{"formula": "MnCr2WO8", "sg": "R-3m", "xc": "ML-r2SCAN+U", "remark": "without LO-TO splitting", "top zone-centre optical mode [1/cm]": 822}
{"formula": "amorphous silicon magnesium lanthanum oxide (Si0.5Mg0.42La0.08O1.54)", "xc": "ML-r2SCAN meta-GGA", "remark": "a learned potential made the glass", "E_form [eV/atom]": -3.01}